# Neural-network predictions for known or invented materials (not calculations)

ML-DFT (r2SCAN) gives TmSrON (Pca21) (at 300 K) a median vg (heat carriers) of 2.36 km s⁻¹.